Surrogate-model predictions

## SiC (P63mc), +3 state of As on interstitial sites, 4H
surrogate r2SCAN results
energy barrier for diffusion (excluding formation): 2.64 eV